Crystal  Space group  Functional  Result
GdSbCl6  P1  ML-r²SCAN+rVV10  hole effective mass m_p* 2.43 mₑ
Na2RbAgO2  P42/mnm  ML-r2SCAN  hole effective mass m_p* 7.0 mₑ
C14H12N4O3S  P21  ML-r²SCAN+rVV10  hole effective mass m_p* 9.3 mₑ
SrSb2F12  C2  ML-r²SCAN+rVV10  hole effective mass m_p* 23.3 mₑ
Mg3Rh4O9  Cmm2  an ML model of a calculation of effective masses (r²SCAN on HSE06's structure, without spin-orbit coupling)  average effective mass of holes 4.5 mₑ
Pd2O2(TeO3)  Aem2  ML-r²SCAN+rVV10  hole effective mass m_p* 1.87 mₑ
Ba2ZnMoO6  I4/m  ML-r2SCAN  hole effective mass m_p* 1.87 mₑ
CuLa2Sc2O7  I4  ML-r2SCAN  hole effective mass m_p* 3.9 mₑ
Na5UO2(HSO4)(SO4)3·H2O  P-1  ML-r2SCAN  hole effective mass m_p* 22.5 mₑ
C15H20BrNO3  P21  ML-r²SCAN+rVV10  hole effective mass m_p* 11.9 mₑ
Rb2NaBP2  C2/m  ML-r²SCAN+rVV10  hole effective mass m_p* 2.05 mₑ
NaTl2SbBr6  P21/c  ML-r²SCAN+rVV10  hole effective mass m_p* 2.03 mₑ